Predictions of a model fitted to DFT for possibly hypothetical materials:

When Ti4GaRe2Sn in Fm-3m, No. 225 is calculated with ML-r2SCAN, the bulk modulus is 180 GPa.